Estimates for ideal, clean interfaces

We ran ML-predicted r2SCAN+rVV10 on tetragonal Ni3P(100) covered by B2 TiRe(110) and found that its W_sep is 4.9 J m-2.

We ran ML-predicted r2SCAN+rVV10 on tetragonal TiAl3(101) covered by bcc W(111) and found that its W_sep is 4.6 J m-2.

We ran ML-predicted r2SCAN+rVV10 on Pm-3m VRh3(111) on Im-3m Ta(111) and found that its W_sep is 4.8 J m-2.

We ran ML-predicted r2SCAN+rVV10 on TaN(11-20) [P-6m2] covered by AuCu3-type TmIn3(110) and found that its W_sep is 2.7 J m-2.